Estimates, from a fitted model

For each compound: ML-estimated lattice thermal conductivity [W/mK]; ML-estimated linear thermal expansivity [10⁻⁶/K]
NiFeSb2Te2: 2.57 13.7
CuInCdS3: 3.77 7.5
AgSbO2: 1.78 13.8
EuMn2Bi2: 2.85 14.2
Ga2Au2Yb: 2.40 16.1
hexagonal Sn2CoTi6 (P-62m): 7.7 11.1
Ca1.9Ni12.1As7: 2.82 13.8
Fe5Si2P: 5.4 12.8